Q: What does ML-r2SCAN give for intermetallic Ti₅Pd (space group Cmmm)?
A: The estimated electronic band gap is 0.00 eV.

Q: What does an ML model of a dielectric-dependent hybrid + spin-orbit coupling give for the interface of NaTaO₃ with BiGaO₃, strained to SrTiO₃ (001) (remark: this method failed a lab check)?
A: The hole barrier from NaTaO₃ into BiGaO₃ is -1.20 eV.

Task: estimate the ML-r2SCAN with HSE06's shift result for amorphous La58Ti42 oxide (remark: a learned potential made the glass; this method failed a lab check).
Answer: estimated Tauc gap 4.63 eV

Task: estimate the ML-r2SCAN+rVV10, quasi-harmonic to first order result for calcium silver tungsten sulfide (CaAg₂WS₄) (space group Imma).
Answer: average linear CTE at 300 K (r2SCAN) 15.8 ×10⁻⁶ K⁻¹

Q: What does ML-HSE06 give for a (1 1 1)-oriented surface of radium tungsten oxide (Ra₃WO₆) (space group Fm3̄m) (from the bulk band edges)?
A: The ionization energy is 3.69 eV.

Q: What does ML-HSE06 + spin-orbit coupling give for the interface of Ga₀.₆₈₇₅In₀.₃₁₂₅As with AlAs, strained to InP (110) (remark: this method failed a lab check)?
A: The electron barrier from In₀.₃₁₂₅Ga₀.₆₈₇₅As into AlAs is 0.76 eV.

Q: What does ML-r2SCAN give for a (0 0 1)-oriented surface of tantalum aluminum germanide (TaAl₂Ge) (space group P4₂/mmc)?
A: The NH₃ adsorption energy using the regularized-restored SCAN (r²SCAN) functional is -0.95 eV.

Task: estimate the ML model of a dielectric-dependent hybrid + spin-orbit coupling result for BaSnO3/Sr0.5Pb0.5ZrO3 on Sr0.5Pb0.5HfO3(001) (remark: this method failed a lab check).
Answer: electron barrier from BaSnO₃ into Sr₀.₅Pb₀.₅ZrO₃ 2.48 eV